Machine-learning estimates, not calculations

{"compound": "polar orthorhombic hafnium(IV) oxide", "space_group": "#29", "system": "complex formed by C in an interstitial position and Mn in an interstitial position", "method": "surrogate HSE06", "binding energy (neutral pair from neutral constituents, positive means attraction) [eV]": 1.28}
{"compound": "corundum (aluminum(III) oxide)", "system": "complex formed by an O monovacancy and C in an interstitial position", "method": "ML-HSE06", "binding energy ((V_O-Cᵢ)⁴⁺ formed from V_O²⁺ + Cᵢ²⁺, positive means attraction) [eV]": 0.36}
{"compound": "4H-carborundum", "space_group": "#186", "system": "complex formed by Be on the Si site and N in an interstitial position", "method": "ML-estimated HSE06", "remark": "shallow levels aren't counted", "(+/2+) defect level above the top of the valence band [eV]": 0.13}
{"compound": "quartz (silicon(IV) oxide)", "space_group": "#154", "system": "complex formed by F on the O site and Se on the O site", "method": "ML-HSE06", "binding energy (Fermi level at the conduction band minimum, positive means attraction) [eV]": 0.93}
{"compound": "gallium monoarsenide", "system": "complex formed by Ta on the Ga site and Te on the As site", "method": "ML-predicted HSE06", "binding energy (Fermi level at the conduction band minimum, positive means attraction) [eV]": 0.31}
{"compound": "beta-trisilicon tetranitride", "system": "complex formed by Al on the Si site and Al on the Si site", "method": "surrogate HSE06", "binding energy (neutral pair from neutral constituents, positive means attraction) [eV]": 0.31}
{"compound": "tetragonal zirconium(IV) oxide", "system": "Ti diffusing interstitially, neutral charge state", "method": "ML-HSE06", "migration barrier [eV]": 1.98}
{"compound": "hafnium zirconate", "space_group": "#7", "system": "complex formed by Ag on the Hf site and La on the Hf site, modeled as an ordered alloy", "method": "estimated HSE06", "binding energy (neutral pair from neutral constituents, positive means attraction) [eV]": 0.93}
{"compound": "wurtzite AlN", "space_group": "P63mc", "system": "Cl on N's site next to interstitial N", "method": "ML-HSE06", "binding energy ((Cl_N-Nᵢ)⁻ formed from Cl_N⁰ + Nᵢ⁻, positive means attraction) [eV]": 3.32}
{"compound": "gallium mononitride", "system": "migration of the W_Ga–V_Ga pair, neutral charge state", "method": "ML-HSE06", "migration barrier [eV]": 2.96}
{"compound": "diamond cubic Si", "space_group": "Fd-3m", "system": "Cl on Si's site next to interstitial vanadium (V, which isn't a vacancy)", "method": "ML-predicted HSE06", "binding energy (Fermi level in the middle of the gap, positive means attraction) [eV]": 1.33}
{"compound": "bixbyite diindium trioxide", "space_group": "#206", "system": "complex formed by Br on the O site and Si on the In site", "method": "ML-estimated HSE06", "remark": "shallow levels aren't counted", "(2+/4+) defect level above the top of the valence band [eV]": 0.29}
{"compound": "monoclinic gallium sesquioxide", "system": "complex formed by F in an interstitial position and N in an interstitial position", "method": "estimated HSE06", "binding energy ((Fᵢ-Nᵢ)⁺ formed from Fᵢ⁻ + Nᵢ²⁺, positive means attraction) [eV]": 1.39}